Predictions of a model fitted to DFT for real and hypothetical materials (not calculations).

Li4PaU3N8 [R-3m]
functional: ML-DFT (r2SCAN)
average electron effective mass: 5.8 m_e